Estimates, from a fitted model

# ML-estimated elastic stiffness constant C11 [GPa]; ML-estimated Debye temperature [K]; ML-estimated atomic volume Ω [Å³/atom]; ML-estimated T_m [K]; ML-estimated thermal conductivity κ [W/m·K]
Mn₀.₉₈Mg₀.₀₁Ca₀.₀₀₉₉Sr₀.₀₀₀₁CO₃ [R3̄c]: 223, 527, 10.3, 1303, 3.9
Ce₀.₉Cr₀.₁: 34.2, 140, 31, 786, 5.7
RbBaF₃: 71, 245, 22, 1299, 1.9
Na₃InF₆: 75, 356, 13.6, 1207, 2.8
La0.5Sm0.5: 52, 154, 35, 1257, 10